Estimates from a network trained on simulations for materials that may not exist (not first-principles results).

Within ML-r²SCAN+rVV10, monolayer HfS2 in contact with VN (100) is found to have an unrelaxed W_sep of 0.75 J m⁻².
Within ML-r²SCAN+rVV10, monolayer SnO in contact with W (111) is found to have an unrelaxed W_sep of 2.26 J m⁻².